Source of all values: a machine-learned model estimating the named method's output, not calculations or measurements. Some random noise has been added.

The surrogate r2SCAN value of the segregation energy (minimum dopant energy over interface sites minus its energy within the semiconductor) for Al substituting for Si placed at the LaGe (relaxed from COD 7222537)-on-Si(111) interface (remark: an idealized interface) is -0.6 eV.
With surrogate r2SCAN, the interface segregation energy (referenced to the dopant inside the semiconductor, negative if the best interface site attracts it) for Bi on a host lattice site at the boundary between SiGe(001) and a film of OsO2 (remark: an idealized interface) is -1.0 eV.
Using surrogate r2SCAN, we find that the segregation energy per atom (most stable interface position minus a position inside the semiconductor) for interstitial Li at the interface between Pd and SiGe(001) (remark: an idealized interface) is about -0.6 eV.
The dopant segregation energy obtained with surrogate r2SCAN for Be substituting for Si at the interface that Si(001) forms with Nb2Se (remark: an idealized interface) is -1.9 eV.
This section concerns substitutional Mg on the Si site at the interface of Hf2Cu (relaxed from COD 1524980) on Si(001) (remark: an idealized interface), whose dopant segregation energy in surrogate r2SCAN is -3.41 eV.
We report the surrogate r2SCAN best-site segregation energy for As on a host lattice site in the interfacial region of amorphous Al0.9Mg0.1O1.45/SiGe(001) (remark: an idealized interface; a learned potential made the glass) as -0.5 eV.
This section concerns Ga (α-gallium) on Si(001) with S occupying one Si site at the interface (remark: an idealized interface), whose interfacial segregation energy in surrogate r2SCAN is about -3.26 eV.
The surrogate r2SCAN functional places the interface segregation energy (referenced to the dopant inside the semiconductor, negative if the best interface site attracts it) for substitutional Zn on the Si site at the interface that Si(110) forms with Ti3Cu4 (remark: an idealized interface) at about -1.51 eV.
For an extra Zn atom between lattice sites at the boundary between Ge(001) and a film of ZrSi (FeB type) (remark: an idealized interface), the surrogate r2SCAN segregation energy (energy change on moving the dopant from inside the semiconductor to its most stable interface site) is -2.61 eV.
Here the interface segregation energy (referenced to the dopant inside the semiconductor, negative if the best interface site attracts it) for interstitial Ru at the buried interface of amorphous La0.9Ga0.1O1.5-covered SiGe(001) (remark: an idealized interface; a learned potential made the glass) is given by surrogate r2SCAN as about -0.23 eV.
Density functional theory with surrogate r2SCAN puts the segregation energy per atom (most stable interface position minus a position inside the semiconductor) for a single Au interstitial sitting between the Ta (bcc) film and the Ge(111) surface (remark: an idealized interface) at -1.7 eV.
Estimated dopant segregation energy (best interface site relative to the semiconductor interior, negative if the interface is preferred) for the H_i defect at the interface of Pt (fcc) on Ge(111) (remark: an idealized interface) (surrogate r2SCAN): -0.83 eV.
